Approximate values from a learned model for possibly hypothetical materials.

With ML-HSE06 + spin-orbit coupling, we obtain for the Ga0.4375In0.5625As/Al0.5In0.5P heterojunction on a (001) InP substrate (remark: this method failed a lab check) an E_c(In0.5Al0.5P) - E_c(In0.5625Ga0.4375As) of 0.64 eV.

Calculations on In0.5Al0.5As/Al0.125Ga0.875As0.375Sb0.625 on InP(001) with ML-HSE06 + spin-orbit coupling (remark: this method failed a lab check) yield an E_c(Al0.125Ga0.875As0.375Sb0.625) - E_c(In0.5Al0.5As) of 0.15 eV.

With ML-HSE06 + spin-orbit coupling, we obtain for the In0.0625Al0.5Ga0.4375Sb/Cd0.75Mg0.25S0.5Se0.5 heterojunction on a (001) InP substrate (remark: this method failed a lab check) an E_c(Cd0.75Mg0.25S0.5Se0.5) - E_c(In0.0625Al0.5Ga0.4375Sb) of -0.77 eV.

Calculations on the Zn0.125Cd0.875Se0.625Te0.375/Hg0.625Cd0.375Se0.25Te0.75 heterojunction on a (001) CdTe substrate with ML-HSE06 + spin-orbit coupling (remark: this method failed a lab check) yield an E_c(Hg0.625Cd0.375Se0.25Te0.75) - E_c(Zn0.125Cd0.875Se0.625Te0.375) of -0.53 eV.

Calculations on the Mg0.9375Hg0.0625Se/Al0.4375Ga0.5625As0.3125Sb0.6875 heterojunction on a (001) In0.75Al0.25As substrate with ML-HSE06 + spin-orbit coupling (remark: this method failed a lab check) yield an E_c(Al0.4375Ga0.5625As0.3125Sb0.6875) - E_c(Hg0.0625Mg0.9375Se) of 0.23 eV.

Calculations on the GaSb0.6875As0.3125/In0.75Al0.25As0.6875P0.3125 heterojunction on a (001) AlSb substrate with ML-HSE06 + spin-orbit coupling (remark: this method failed a lab check) yield an E_c(In0.75Al0.25As0.6875P0.3125) - E_c(GaAs0.3125Sb0.6875) of -0.05 eV.

Calculations on the InP0.8125As0.1875/In0.6875Al0.1875Ga0.125P heterojunction on a (001) InP substrate with ML-HSE06 + spin-orbit coupling (remark: this method failed a lab check) yield an E_c(In0.6875Al0.1875Ga0.125P) - E_c(InAs0.1875P0.8125) of 0.35 eV.

With ML-HSE06 + spin-orbit coupling, we obtain for the CdSe/Cd0.5625Mg0.4375S0.5Se0.5 heterojunction on a (001) InP substrate (remark: this method failed a lab check) an E_c(Cd0.5625Mg0.4375S0.5Se0.5) - E_c(CdSe) of 0.57 eV.

With ML-HSE06 + spin-orbit coupling, we obtain for the Ga0.8125In0.1875Sb/InAs heterojunction on a (001) AlAs0.25Sb0.75 substrate (remark: this method failed a lab check) an E_c(InAs) - E_c(In0.1875Ga0.8125Sb) of -0.86 eV.

Calculations on the Ga0.5625In0.4375As/In0.25Ga0.75As0.4375Sb0.5625 heterojunction on a (001) GaSb substrate with ML-HSE06 + spin-orbit coupling (remark: this method failed a lab check) yield an E_c(In0.25Ga0.75As0.4375Sb0.5625) - E_c(In0.4375Ga0.5625As) of 0.34 eV.

With ML-HSE06 + spin-orbit coupling, we obtain for the Ga0.875In0.125Sb/AlSb heterojunction on a (001) InAs substrate (remark: this method failed a lab check) an E_c(AlSb) - E_c(In0.125Ga0.875Sb) of 0.46 eV.

With ML-HSE06 + spin-orbit coupling, we obtain for Zn0.5Cd0.5Se/In0.6875Al0.3125As0.25Sb0.75 on InAs(001) (remark: this method failed a lab check) an E_c(In0.6875Al0.3125As0.25Sb0.75) - E_c(Zn0.5Cd0.5Se) of 0.39 eV.

Calculations on the GaP0.875As0.125/In0.5Ga0.5As0.0625P0.9375 heterojunction on a (001) In0.375Al0.625As substrate with ML-HSE06 + spin-orbit coupling (remark: this method failed a lab check) yield an E_c(In0.5Ga0.5As0.0625P0.9375) - E_c(GaAs0.125P0.875) of 0.11 eV.

Calculations on the Ga0.0625Al0.9375Sb/In0.1875Al0.8125As0.9375Sb0.0625 heterojunction on a (001) GaSb substrate with ML-HSE06 + spin-orbit coupling (remark: this method failed a lab check) yield an E_c(In0.1875Al0.8125As0.9375Sb0.0625) - E_c(Al0.9375Ga0.0625Sb) of -0.51 eV.

Calculations on the GaAs/Al0.625Ga0.375As0.4375Sb0.5625 heterojunction on a (001) GaAs substrate with ML-HSE06 + spin-orbit coupling (remark: this method failed a lab check) yield an E_c(Al0.625Ga0.375As0.4375Sb0.5625) - E_c(GaAs) of 0.18 eV.

With ML-HSE06 + spin-orbit coupling, we obtain for In0.9375Ga0.0625As/InAs0.125P0.875 on InP(001) (remark: this method failed a lab check) an E_c(InAs0.125P0.875) - E_c(In0.9375Ga0.0625As) of 0.41 eV.

Calculations on the In0.125Al0.8125Ga0.0625N/In0.0625Al0.1875Ga0.75N heterojunction on a (0001) Mg0.3125Zn0.6875O substrate with ML-HSE06 + spin-orbit coupling (remark: this method failed a lab check) yield an E_c(In0.0625Al0.1875Ga0.75N) - E_c(In0.125Al0.8125Ga0.0625N) of -0.54 eV.

Calculations on the Cd0.4375Zn0.5625Se/InP0.625As0.375 heterojunction on a (001) GaAs substrate with ML-HSE06 + spin-orbit coupling (remark: this method failed a lab check) yield an E_c(InAs0.375P0.625) - E_c(Zn0.5625Cd0.4375Se) of -0.10 eV.

Calculations on the GaSb/In0.75Al0.0625Ga0.1875As heterojunction on a (110) GaSb substrate with ML-HSE06 + spin-orbit coupling (remark: this method failed a lab check) yield an E_c(In0.75Al0.0625Ga0.1875As) - E_c(GaSb) of -0.95 eV.

With ML-HSE06 + spin-orbit coupling, we obtain for the Ge0.40625Si0.59375/Ga0.4375Al0.5625As heterojunction on a (110) GaAs substrate (remark: this method failed a lab check) an E_c(Al0.5625Ga0.4375As) - E_c(Si0.59375Ge0.40625) of 0.45 eV.

With ML-HSE06 + spin-orbit coupling, we obtain for the Ga0.375Al0.625As/Sn0.03125Ge0.96875 heterojunction on a (001) GaAs substrate (remark: this method failed a lab check) an E_c(Ge0.96875Sn0.03125) - E_c(Al0.625Ga0.375As) of -0.26 eV.

With ML-HSE06 + spin-orbit coupling, we obtain for the Al0.25In0.75As/CdSe heterojunction on a (001) In0.125Al0.875Sb substrate (remark: this method failed a lab check) an E_c(CdSe) - E_c(In0.75Al0.25As) of 0.03 eV.

With ML-HSE06 + spin-orbit coupling, we obtain for the In0.5Al0.1875Ga0.3125P/Al0.875In0.125P heterojunction on a (001) GaAs substrate (remark: this method failed a lab check) an E_c(In0.125Al0.875P) - E_c(In0.5Al0.1875Ga0.3125P) of -0.44 eV.

With ML-HSE06 + spin-orbit coupling, we obtain for the In0.25Ga0.75As0.4375P0.5625/AlSb0.125As0.875 heterojunction on a (001) GaAs substrate (remark: this method failed a lab check) an E_c(AlAs0.875Sb0.125) - E_c(In0.25Ga0.75As0.4375P0.5625) of -0.03 eV.

Calculations on the In0.1875Al0.8125As0.875Sb0.125/In0.25Al0.5625Ga0.1875As0.4375Sb0.5625 heterojunction on a (001) GaSb substrate with ML-HSE06 + spin-orbit coupling (remark: this method failed a lab check) yield an E_c(In0.25Al0.5625Ga0.1875As0.4375Sb0.5625) - E_c(In0.1875Al0.8125As0.875Sb0.125) of 0.10 eV.

With ML-HSE06 + spin-orbit coupling, we obtain for the GaSb0.4375As0.5625/Zn0.4375Hg0.5625S heterojunction on a (001) ZnS0.5Se0.5 substrate (remark: this method failed a lab check) an E_c(Hg0.5625Zn0.4375S) - E_c(GaAs0.5625Sb0.4375) of -0.89 eV.

Calculations on the In0.25Ga0.75As0.3125Sb0.6875/Cd0.625Zn0.375Se heterojunction on a (110) GaAs substrate with ML-HSE06 + spin-orbit coupling (remark: this method failed a lab check) yield an E_c(Zn0.375Cd0.625Se) - E_c(In0.25Ga0.75As0.3125Sb0.6875) of -0.15 eV.

With ML-HSE06 + spin-orbit coupling, we obtain for the Sn0.0625Ge0.9375/Al0.125Ga0.875As0.125Sb0.875 heterojunction on a (001) InP substrate (remark: this method failed a lab check) an E_c(Al0.125Ga0.875As0.125Sb0.875) - E_c(Ge0.9375Sn0.0625) of 0.69 eV.

Calculations on the GaP0.0625As0.9375/In0.625Al0.375As0.5625P0.4375 heterojunction on a (110) Ge substrate with ML-HSE06 + spin-orbit coupling (remark: this method failed a lab check) yield an E_c(In0.625Al0.375As0.5625P0.4375) - E_c(GaAs0.9375P0.0625) of 0.04 eV.

With ML-HSE06 + spin-orbit coupling, we obtain for the GaSb/Al0.375In0.625Sb heterojunction on a (001) GaSb substrate (remark: this method failed a lab check) an E_c(In0.625Al0.375Sb) - E_c(GaSb) of 0.26 eV.

With ML-HSE06 + spin-orbit coupling, we obtain for the GaSb0.625P0.375/Al0.6875In0.3125As heterojunction on a (110) Zn0.4375Mg0.5625Te substrate (remark: this method failed a lab check) an E_c(In0.3125Al0.6875As) - E_c(GaP0.375Sb0.625) of 0.15 eV.

With ML-HSE06 + spin-orbit coupling, we obtain for In0.25Al0.75N/Mg0.25Cd0.125Zn0.625O on GaN(0001) (remark: this method failed a lab check) an E_c(Mg0.25Cd0.125Zn0.625O) - E_c(In0.25Al0.75N) of -0.45 eV.